Estimated by a model fitted to DFT

wurtzite GaN, Nb_{Ga}-Gaᵢ pair
functional: ML-estimated HSE06
remark: shallow levels aren't counted
transition level above valence band (+2/+1): 1.99 eV

ordered Hf₀.₅Zr₀.₅O₂ [Pc], N_{O}-Na_{Hf} pair, alloy in an ordered configuration
functional: estimated HSE06
binding energy (positive if they attract) (N_O(-1) + Na_Hf(-3) → N_O–Na_Hf(-4)): -0.8 eV

ferroelectric orthorhombic HfO₂, Se_{O}-Niᵢ pair
functional: ML-HSE06
remark: shallow levels aren't counted
transition level below conduction band (+8/+6): 5.73 eV

monoclinic ZrO2 [P21/c], interstitial N next to interstitial Na
functional: surrogate HSE06
remark: shallow levels aren't counted
transition level above valence band (0/-1): 3.36 eV